Ir (001) bonded to NbB (010) (CrB structure) / ML-r2SCAN+rVV10 (remark: this method failed a lab check) / interface separation energy 5.84 J/m^2